These calculated values have been blurred a little, so none is exact.

Within approximate r²SCAN, the top of the highest hop in which the guest moves for vacancy-mediated hafnium diffusion on the indium sublattice in cubic InP (indium monophosphide) (F-43m, #216, zinc-blende, q = -2) comes to 0.76 eV.
The table lists the approximate r2SCAN+rVV10 with HSE06 band edges conduction offset (film less substrate) for a film of HfPdSn (110) on cubic GaN (110) as -0.52 eV.
The approximate r2SCAN+rVV10 with HSE06 band edges conduction offset (film less substrate) for a film of BaCu2S2 (100) on orthorhombic BaTiO3 (100) is 1.8 eV.
Within the approximate r²SCAN approximation, the metastable transition level above valence band (-2/-3) for Al on Zr's site next to Ge on Zr's site in monoclinic ZrO2 (P21/c) takes the value about 2.81 eV.
For the W host with B solute at T = 600 K, we find the approximate r²SCAN segregation energy at the deepest site to be -4.63 eV.
When the Ta_Hf–Si_Hf center in orthorhombic HfO2 (hafnium(IV) oxide) (Pca21, #29) is treated with approximate r²SCAN, the transition level above valence band (-1/-2) is 4.39 eV.
In this work, the transition level below conduction band (+1/-1) for interstitial H next to interstitial O in bixbyite In2O3 (Ia-3) at the approximate HSE06 level is 0.97 eV.
Modelling the In0.25Ga0.75As-on-GaAs(001) heterointerface with approximate HSE06, one finds that the conduction band offset (In0.25Ga0.75As less GaAs) is -0.4 eV.
The approximate r²SCAN data give the segregation energy at the deepest site for the Ru host with Zn solute at T = 750 K as -0.51 eV.
Checked the approximate r2SCAN+rVV10 with HSE06 band edges electron barrier for 1L-MoSSe (S side down) supported on As (0001) (remark: this method failed a lab check: a barrier's change between two contacts, against spectra) and got 0.0 eV.
At the approximate HSE06 level, the binding energy (positive if they attract) (between neutral defects) for the V_O–Mg_Ga center in beta-gallium sesquioxide (C2/m, #12) is 1.89 eV.
